an ML model of the study of a defect (r²SCAN+rVV10, against HSE06's band edges) predicts that O incorporated on the F sublattice in tetragonal Ag$_2$Sr$_2$SeSF$_2$ [No. 99] (remark: further charges may be stable) has a ΔH$_f$ of the defect at E$_F$ = E$_{VBM}$ + E$_g$/2 in its most favorable growth limit of 0.5 eV.
ML-r²SCAN with HSE06 band edges gives F incorporated on the O sublattice in orthorhombic PbCO$_3$ [No. 62] (growth conditions giving the lowest defect formation energy) (remark: further charges may be stable) a defect formation energy at mid-gap of 0.8 eV.
ML-r²SCAN with HSE06 band edges gives F incorporated on the O sublattice in foordite Nb$_2$SnO$_6$ (growth conditions giving the lowest defect formation energy) (remark: further charges may be stable) a defect formation energy at mid-gap of 0.1 eV.
ML-r²SCAN with HSE06 band edges gives Sn incorporated on the In sublattice in tetragonal AlInAg$_2$O$_4$ [No. 82] (growth conditions giving the lowest defect formation energy) (remark: further charges may be stable) a defect formation energy at mid-gap of -0.1 eV.
ML-r²SCAN+rVV10 with HSE06 band edges predicts that interstitial Br in AgCuAl2Te4 [I-4] (in the growth that favours it most) (remark: further charges may be stable) has a defect formation energy at mid-gap of 2.3 eV.
ML-r²SCAN with HSE06 band edges gives Mg incorporated on the Li sublattice in orthorhombic Li$_3$PO$_4$ [No. 31] (growth conditions giving the lowest defect formation energy) (remark: further charges may be stable) a defect formation energy at mid-gap of 0.2 eV.
an ML model of the study of a defect (r²SCAN, against HSE06's band edges, with one trapped carrier's self-interaction removed) gives Pd on Cd's site in CdGa2Se3 [C2/m] (remark: further charges may be stable) a ΔH$_f$ of the defect at E$_F$ = E$_{VBM}$ + E$_g$/2 in its most favorable growth limit of 1.1 eV.
ML-r²SCAN+rVV10 with HSE06 band edges gives interstitial Cd in MgCd2Te3 [Cmc21] (in the growth that favours it most) (remark: further charges may be stable) a defect formation energy at mid-gap of 1.4 eV.
ML-r²SCAN with HSE06 band edges predicts that Ni on Mg's site in MgCO3 [R-3c] (in the growth that favours it most) (remark: further charges may be stable) has a defect formation energy at mid-gap of 0.1 eV.
ML-r²SCAN with HSE06 band edges gives Se vacancy in Ca8Cd7As6Se6 [Cm] (in the growth that favours it most) (remark: further charges may be stable) a defect formation energy at mid-gap of 1.7 eV.
an ML model of the study of a defect (r²SCAN, against HSE06's band edges) gives Sn on Ge's site in Ge [Fd-3m] (remark: further charges may be stable) a ΔH$_f$ of the defect at E$_F$ = E$_{VBM}$ + E$_g$/2 in its most favorable growth limit of 0.3 eV.
ML-r²SCAN with HSE06 band edges gives interstitial Pb in ZrF4 [P21/c] (in the growth that favours it most) (remark: further charges may be stable) a defect formation energy at mid-gap of 1.6 eV.
ML-r²SCAN with HSE06 band edges gives an Ir interstitial in cubic IrLi$_6$Na$_3$O$_9$ [No. 217] (growth conditions giving the lowest defect formation energy) (remark: further charges may be stable) a defect formation energy at mid-gap of 3.6 eV.
ML-r²SCAN with HSE06 band edges predicts that Bi on P's site in RhP2 [P21/c] (in the growth that favours it most) (remark: further charges may be stable) has a defect formation energy at mid-gap of 1.3 eV.
ML-r²SCAN with HSE06 band edges gives Mg incorporated on the Nd sublattice in orthorhombic Mo$_2$NdRbO$_8$ [No. 60] (growth conditions giving the lowest defect formation energy) (remark: further charges may be stable) a defect formation energy at mid-gap of 1.0 eV.
ML-r²SCAN+rVV10 with HSE06 band edges gives a missing Zn atom in monoclinic SnZnAg$_2$Te$_3$S [No. 8] (growth conditions giving the lowest defect formation energy) (remark: further charges may be stable) a defect formation energy at mid-gap of 0.8 eV.